Approximate values from a learned model

MoSeO (No. 160) / ML-GW (G0W0 from r²SCAN) / predicted E$_g$^dir (with SOC): 2.04 eV
Be$_2$Dy$_4$S$_9$ (No. 3) / ML-r2SCAN meta-GGA / Fröhlich α (electrons): 1.38
Ni$_4$Co$_3$Fe$_2$ (No. 12) / ML-r2SCAN meta-GGA / lowest plasma frequency ω$_p$: 5.81 eV
Ru$_7$PaSc$_5$Sr (No. 12) / ML-r2SCAN meta-GGA / volume-normalised absorption cross-section of a small spherical particle in water over 400–700 nm: 13.6 μm²/μm³
Cd$_3$MgLi$_6$As$_2$O$_{12}$ (No. 143) / ML-r2SCAN meta-GGA / Young's modulus (Y): 120 GPa
YSi$_8$Ni$_{10}$Mo$_2$ (No. 71) / ML-r2SCAN meta-GGA / √⟨v_F²⟩: 2.55 ×10⁵ m/s
N12H6Au4S4 (P21/c) / ML-r²SCAN+rVV10 / valence-band separation E$_{v1}$ − E$_{v2}$: 0.002 eV
SbB6H16 (P-1) / ML-r²SCAN+rVV10 / F$_{vib}$ including zero-point energy at 100 K: 202.2 meV/atom